Machine-learning estimates, not calculations

crystal  symmetry  case  method  remark  result
cubic In2O3  -  hafnium on the indium site next to carbon on the indium site  ML-predicted hybrid DFT (HSE06)  -  binding energy of the complex (neutral defects, > 0 is attractive) 0.18 eV
Au  -  scandium–vacancy pair moving on the gold sublattice  surrogate DFT (r2SCAN)  -  migration barrier 1 eV
monoclinic ordered Hf0.5Zr0.5O2  #7  scandium on the hafnium site next to manganese on the hafnium site, an ordered alloy  estimated hybrid DFT (HSE06)  shallow levels aren't counted  ε(2-/-) − E_v 2.09 eV
tetragonal SrTiO3  #140  tantalum on the strontium site next to magnesium on the titanium site  estimated hybrid DFT (HSE06)  -  binding energy of the complex (E_F at midgap, > 0 is attractive) 0.42 eV
GaN  -  sodium interstitial defect next to a gallium vacancy defect  ML-predicted hybrid DFT (HSE06)  -  binding energy of the complex (Vac_Ga⁰ + Na_i⁺ -> (Vac_Ga-Na_i)⁺, > 0 is attractive) 1.01 eV
o-HfO2  #29  potassium interstitial defect next to boron on the hafnium site  estimated hybrid DFT (HSE06)  -  binding energy of the complex (neutral defects, > 0 is attractive) 5.94 eV
θ-Al2O3  -  migration of the gallium interstitial, singly negative  ML-estimated DFT (r2SCAN)  -  migration barrier 0.53 eV
AlN  -  manganese on the aluminum site next to barium on the aluminum site  surrogate hybrid DFT (HSE06)  shallow levels aren't counted  E_c − ε(+/2+) 5.02 eV
beta-Ga2O3  -  carbon on the gallium site next to aluminum on the gallium site  surrogate hybrid DFT (HSE06)  shallow levels aren't counted  ε(+/2+) − E_v 0.44 eV
ZnSe  -  cobalt interstitial defect next to germanium on the zinc site  estimated hybrid DFT (HSE06)  -  binding energy of the complex (E_F at midgap, > 0 is attractive) -0.07 eV
YF3  Pnma  Hf migration by the interstitial mechanism, orthorhombic, charge +4  surrogate DFT (r2SCAN)  -  migration barrier 2.27 eV
4H-SiC  -  antimony on the carbon site next to magnesium on the silicon site  estimated hybrid DFT (HSE06)  -  binding energy of the complex (Mg_Si²⁻ + Sb_C⁺ -> (Mg_Si-Sb_C)⁻, > 0 is attractive) 1.28 eV
β-Si3N4  -  vanadium interstitial defect next to gallium on the nitrogen site  ML-estimated hybrid DFT (HSE06)  -  binding energy of the complex (Ga_N²⁻ + vanadium_i⁰ -> (Ga_N-vanadium_i)²⁻, > 0 is attractive) 1.49 eV
hexagonal La2O3  P-3m1  Te on O's site next to interstitial H  ML-predicted hybrid DFT (HSE06)  -  binding energy of the complex (Te_O⁰ + H_i⁻ -> (Te_O-H_i)⁻, > 0 is attractive) 0.42 eV
zincblende BAs  -  migration of the beryllium interstitial, doubly positive  ML-estimated hybrid DFT (HSE06)  -  migration barrier 0.97 eV
fluorite-type CoSi2  -  silver–vacancy pair moving on the silicon sublattice  ML-predicted DFT (r2SCAN)  -  migration barrier 1.88 eV
α-quartz GeO2  -  titanium on the germanium site next to nitrogen on the oxygen site  ML-predicted hybrid DFT (HSE06)  -  binding energy of the complex (N_O⁰ + Ti_Ge⁰ -> (N_O-Ti_Ge)⁰, > 0 is attractive) -0.24 eV
orthorhombic Si2N2O  #36  phosphorus on the nitrogen site next to arsenic on the silicon site  ML-predicted hybrid DFT (HSE06)  -  binding energy of the complex (As_Si⁻ + P_N⁰ -> (As_Si-P_N)⁻, > 0 is attractive) 1.09 eV
2H-WSe2  -  scandium on the tungsten site next to lithium on the tungsten site  surrogate hybrid DFT (HSE06)  -  binding energy of the complex (Li_W⁰ + Sc_W⁻ -> (Li_W-Sc_W)⁻, > 0 is attractive) 1.2 eV
α-quartz SiO2  P3221  interstitial H next to interstitial Na  ML-hybrid DFT (HSE06)  -  binding energy of the complex (neutral defects, > 0 is attractive) 4.47 eV
tetragonal HfSiO4  #141  silicon-on-hafnium antisite defect next to magnesium on the silicon site  ML-predicted hybrid DFT (HSE06)  -  binding energy of the complex (Mg_Si⁻ + Si_Hf⁰ -> (Mg_Si-Si_Hf)⁻, > 0 is attractive) 1.26 eV
GaSb  -  fluorine on the antimony site next to silver on the gallium site  ML-hybrid DFT (HSE06)  -  binding energy of the complex (Ag_Ga²⁻ + F_Sb⁰ -> (Ag_Ga-F_Sb)²⁻, > 0 is attractive) 0.91 eV
zincblende BN  -  migration of the cobalt interstitial, net charge 0  ML-estimated DFT (r2SCAN)  -  migration barrier 0.72 eV
Ge  -  oxygen interstitial defect next to an oxygen interstitial defect  surrogate hybrid DFT (HSE06)  -  binding energy of the complex (E_F at the VBM, > 0 is attractive) 0.6 eV
monoclinic ZrO2  #14  carbon interstitial defect next to magnesium on the zirconium site  estimated hybrid DFT (HSE06)  -  binding energy of the complex (Mg_Zr²⁻ + C_i⁴⁺ -> (Mg_Zr-C_i)²⁺, > 0 is attractive) 3.07 eV
Si  -  substitutional tin dopant next to a substitutional chlorine dopant  estimated hybrid DFT (HSE06)  shallow levels aren't counted  ε(+/2+) − E_v 0.55 eV
wurtzite ZnO  P63mc  Mo on Zn's site next to interstitial Ni  ML-estimated hybrid DFT (HSE06)  shallow levels aren't counted  ε(4+/5+) − E_v 0.16 eV
MgO  -  manganese interstitial defect next to a carbon interstitial defect  estimated hybrid DFT (HSE06)  -  binding energy of the complex (C_i⁺ + Mn_i²⁺ -> (C_i-Mn_i)³⁺, > 0 is attractive) 0.06 eV
InP  -  nitrogen on the phosphorus site next to germanium on the indium site  ML-hybrid DFT (HSE06)  -  binding energy of the complex (neutral defects, > 0 is attractive) -0.09 eV
cuprite (Cu2O)  -  fluorine interstitial defect next to silicon on the oxygen site  ML-predicted hybrid DFT (HSE06)  -  binding energy of the complex (Si_O⁰ + F_i⁰ -> (Si_O-F_i)⁰, > 0 is attractive) 1.01 eV
cubic diamond (C)  -  fluorine interstitial defect next to a substitutional beryllium dopant  surrogate hybrid DFT (HSE06)  -  binding energy of the complex (E_F at the VBM, > 0 is attractive) 3.48 eV